Properties predicted by machine learning for known or invented materials (not first-principles results)

We ran ML-DFT-r2SCAN on the (331) facet of In3SnAl4 (space group No. 215) and found that its surface energy is 0.6 J/m2.
We ran ML-DFT-r2SCAN on Ba3Y3Ir4Pt2 (space group C2) and found that its predicted band gap is 0.0 eV.
When Nb(110) grown on Ag2F(10-10) is calculated with ML-r²SCAN+rVV10 (remark: this method failed a lab check), the work of separation is 3.3 J/m².
We ran ML-DFT-r2SCAN on Hf6AgLaBa2 (space group No. 164) and found that its plasma frequency is 2.6 eV.
When PtK2O2 (space group No. 146) (at 300 K) is calculated with ML-DFT-r2SCAN, the isotopically pure lattice thermal conductivity is 4 W/(m K).
We ran ML-DFT-r2SCAN on AlPmO3 (space group No. 194) and found that its electronic permittivity by r2SCAN is 3.8.
When MgPdIn (space group P-62m) is calculated with ML-DFT-r2SCAN, the phonon-limited resistivity at 300 K is 15 μΩ cm.
When Zn5CN2 (space group No. 1) is calculated with ML-DFT-PBEsol, the phonon-limited resistivity at 300 K is 38 μΩ cm.
We ran ML-r²SCAN+rVV10 on MgRb6Br6Cl2 (space group No. 225) and found that its predicted band gap is 4.6 eV.
When ordered FrCs2.5K2.5F6 (space group No. 12) is calculated with ML-DFT-r2SCAN, the mean electron effective mass is 0.5 m_e.
When YRbTe2 (space group No. 194) is calculated with ML-r²SCAN+rVV10, the shear modulus is 19 GPa.
We ran ML-DFT-r2SCAN on amorphous TiO2–SiO2–Ta2O5 (41.9 mol% TiO2, 41.9 mol% SiO2, 16.3 mol% Ta2O5) (remark: a learned potential made the glass) and found that its formation energy is -2.9 eV/atom.